At the ML-PBEsol level, Ru₃MnSi₄(211) surface in Im3̄m shows a surface energy of 1.99 J m⁻².